{"formula": "Y2OSeF2", "sg": "R-3m, rhombohedral", "xc": "ML-r2SCAN", "static εr": 13.7}
{"formula": "Cu2GaSbO6", "sg": "R3, rhombohedral", "xc": "ML-r2SCAN", "static εr": 13.4}
{"formula": "LiBaB3S6", "sg": "Cc, monoclinic", "xc": "ML-r2SCAN", "static εr": 7.0}
{"formula": "Sr2V10Pb3O25", "sg": "Pmmn", "xc": "ML-r²SCAN+U and HSE06", "static εr": 16.7}
{"formula": "manganese osmium oxide Mn4Os2O9", "sg": "P-3c1, trigonal", "xc": "ML-r²SCAN+U and HSE06", "static εr": 17.4}
{"formula": "scandium aluminum titanium sulfide ScAlTiS5", "sg": "Amm2, orthorhombic", "xc": "ML-r2SCAN", "static εr": 22.2}
{"formula": "Cu2MgSiSe2Te2", "sg": "Pmn2_1, orthorhombic", "xc": "ML-r2SCAN", "static εr": 9.8}
{"formula": "Si2Se3", "sg": "P1, triclinic", "xc": "ML-r²SCAN and r²SCAN+rVV10", "static εr": 6.6}
{"formula": "copper lanthanum sulfide CuLaS2", "sg": "P3m1, trigonal", "xc": "ML-r²SCANh", "static εr": 14.7}
{"formula": "Na3AuO2", "sg": "P42/mnm", "xc": "ML-r2SCAN", "static εr": 6.9}
{"formula": "BaZnCu3SnO7", "sg": "Pnma, orthorhombic", "xc": "ML-r2SCAN", "static εr": 13.4}
{"formula": "CaGd7Cu2Bi2O18", "sg": "P-1, triclinic", "xc": "ML-r²SCAN+U and HSE06", "static εr": 19.1}
{"formula": "ZrCd8Si3Ge4As16", "sg": "I-4, tetragonal", "xc": "ML-r2SCAN", "static εr": 15.7}
{"formula": "Li4Ca2MgSi2N6", "sg": "C2/m, monoclinic", "xc": "ML-r²SCANh", "static εr": 15.1}
{"formula": "mercury cadmium beryllium selenide HgCdBe3Se5", "sg": "C222_1, orthorhombic", "xc": "ML-r2SCAN", "static εr": 10.7}
{"formula": "V4Cu4GeS4O8", "sg": "I41/amd", "xc": "ML-r²SCAN+U, with HSE06's ε∞", "static εr": 14.2}